These calculated values have been blurred a little, so none is exact

{"compound": "wurtzite GaN", "space_group": "P63mc", "system": "C on N's site next to Mg on Ga's site", "method": "approximate hybrid DFT (HSE06)", "remark": "the host may rearrange around C_N(+3)", "pair binding energy for C_N^{•••} + Mg_Ga^{×} + h⁺ ⇌ (C_N-Mg_Ga)^{••••} (> 0 is attractive) [eV]": 3.02}
{"compound": "monoclinic HfO2", "space_group": "P21/c", "system": "defect pair of the H interstitial and F substituting for O", "method": "approximate hybrid DFT (HSE06)", "pair binding energy for F_O^{•} + H_i′ ⇌ (F_O-H_i)^{×} (> 0 is attractive) [eV]": 0.54}
{"compound": "HfZrO4", "space_group": "Pc", "system": "defect pair of Mg substituting for Hf and Ga substituting for Hf, compositionally ordered alloy", "method": "approximate hybrid DFT (HSE06)", "pair binding energy for Ga_Hf′ + Mg_Hf′′ ⇌ (Ga_Hf-Mg_Hf)′′′ (> 0 is attractive) [eV]": -0.1}
{"compound": "4H-SiC", "system": "defect pair of the H interstitial and antisite Si on the C sublattice", "method": "approximate hybrid DFT (HSE06)", "pair binding energy for p-type limit, E_F = E_v (> 0 is attractive) [eV]": 0.26}